Rough figures, taken from calculations and perturbed at random.

This section concerns a pair made of a Sr-for-La substitution and H at an interstitial site (Sr_La–Hᵢ) in rhombohedral perovskite lanthanum aluminate, whose binding energy (positive if they attract) (between neutral defects) in approximate HSE06 hybrid DFT is 5.90 eV.
The transition level below conduction band (+1/0) obtained with approximate HSE06 hybrid DFT for a pair made of a Ge-for-Al substitution and a N-site vacancy (GeAl–VN) in wurtzite aluminum nitride is about 2.54 eV.
Question: For antimony occupying Ge or Si lattice sites at the interface of germanium on (001)-oriented silicon (1.69×10¹⁴ per cm²), what is the segregation energy (from the interior of Si) in approximate r2SCAN meta-GGA? Answer: about 0.01 eV.
For the binding energy (positive if they attract) (between neutral defects) of a pair made of a Si-for-Hf substitution and a W-for-Hf substitution (SiHf–WHf) in monoclinic ordered Hf₀.₅Zr₀.₅O₂ (#7, an ordered alloy), approximate HSE06 hybrid DFT yields -0.1 eV.
For the binding energy (positive if they attract) (Fermi level at the conduction band's bottom) for a pair made of substitutional As and H at an interstitial site (As_Ge–Hᵢ) in diamond-cubic germanium, the approximate HSE06 hybrid DFT value is 0.62 eV.
